Estimates for ideal, clean interfaces

ML-estimated r2SCAN+rVV10 gives FeSi-structured CoSi(001) covered by Os(0001) (remark: this method has passed no lab check, and failed one on pairs that react) an interfacial cleavage energy of 4.27 J/m2.